Estimates for ideal, clean interfaces

* TiAl(110) (P4/mmm)/YSi(111) (Cmcm): ML-estimated r2SCAN+rVV10 work of separation 2.27 J/m²
* Cu(111) (Fm-3m)/Pd(110) (Fm-3m): ML-estimated r2SCAN+rVV10 work of separation 3.46 J/m²
* R-3c InF3(0001) on P63/mmc BaAgP(0001): ML-estimated r2SCAN+rVV10 work of separation 1.2 J/m²
* Pa-3 ZnSe2(100) on Pca21 PtGeSe(010): ML-estimated r2SCAN+rVV10 work of separation 1.1 J/m²
* P-3m1 HfTe2(0001) on Fm-3m TbAs(100): ML-estimated r2SCAN+rVV10 work of separation 0.44 J/m²
* TaRu(111) (P4/mmm)/LaGa2(10-11) (P6/mmm): ML-estimated r2SCAN+rVV10 work of separation 3.32 J/m²
* Ir(100) (Fm-3m)/Ba2PdF6(100) (Cmce): ML-estimated r2SCAN+rVV10 (remark: this method failed a lab check: work of separation) work of separation 1.09 J/m²
* P63/mmc Tc(10-10) on Fm-3m Al(100): ML-estimated r2SCAN+rVV10 work of separation 4.19 J/m²
* Pd3Sn(111) (Pm-3m)/RuP2(010) (Pnnm): ML-estimated r2SCAN+rVV10 (remark: this method failed a lab check: work of separation) work of separation 2.9 J/m²
* Mo3Ge(111) (Pm-3n)/Cu(100) (Fm-3m): ML-estimated r2SCAN+rVV10 work of separation 3.46 J/m²
* NbIr3(110) (Pm-3m)/Ca(111) (Fm-3m): ML-estimated r2SCAN+rVV10 work of separation 3.38 J/m²
* Pd(110) (Fm-3m)/CdS(11-20) (P63mc): ML-estimated r2SCAN+rVV10 (remark: this method failed a lab check: work of separation) work of separation 1.96 J/m²
* Cu3Al(100) (Pmmn)/ZrTe(10-10) (P-6m2): ML-estimated r2SCAN+rVV10 work of separation 0.96 J/m²
* RbHoO2(0001) (R-3m)/InN(0001)B (P63mc): ML-estimated r2SCAN+rVV10 work of separation 0.99 J/m²
* Be(10-10) (P63/mmc)/PdGe(011) (Pnma): ML-estimated r2SCAN+rVV10 work of separation 2.31 J/m²
* ScB12(110) (Fm-3m)/RbLuO2(10-14) (R-3m): ML-estimated r2SCAN+rVV10 (remark: this method failed a lab check: work of separation) work of separation 1.5 J/m²
* Cu2CdSnTe4(101) (I-42m)/KF(100) (Fm-3m): ML-estimated r2SCAN+rVV10 work of separation 0.2 J/m²
* Au(110) (Fm-3m)/KNO3(11-20) (R3m): ML-estimated r2SCAN+rVV10 (remark: this method failed a lab check: work of separation) work of separation 0.46 J/m²
* P213 RhSi(100) on Fm-3m NaI(100): ML-estimated r2SCAN+rVV10 (remark: this method failed a lab check: work of separation) work of separation 0.7 J/m²
* NbAs(001) (I41md)/MgO(100) (Fm-3m): ML-estimated r2SCAN+rVV10 (remark: this method failed a lab check: work of separation) work of separation 1.1 J/m²
* SrTl(100) (Pm-3m)/LaZn(110) (Pm-3m): ML-estimated r2SCAN+rVV10 work of separation 1.62 J/m²
* Ti(10-11) (P63/mmc)/NbAu2(10-10) (P6/mmm): ML-estimated r2SCAN+rVV10 work of separation 4.97 J/m²
* Ta2Se(001) (P4/nmm)/AgInS2(110) (I-42d): ML-estimated r2SCAN+rVV10 (remark: this method failed a lab check: work of separation) work of separation 0.37 J/m²
* TaAs(001) (I41md)/LiH(100) (Fm-3m): ML-estimated r2SCAN+rVV10 (remark: this method failed a lab check: work of separation) work of separation 0.31 J/m²